These calculated values have been blurred a little, so none is exact

approximate HSE predicts that a Mg–F defect pair (Mg_Hf–F_O) in Hf1 O2 in Pca21 (remark: the host may rearrange around F_O–Mg_Hf(+2); a lower state of F_O–Mg_Hf(+2) may be missing; the host may rearrange around Mg_Hf(+1)) has a binding energy Eb for (F_O–Mg_Hf)^{+2} formed from F_O^{+1} + Mg_Hf^{+1} (energy released on pairing) of 0.37 eV.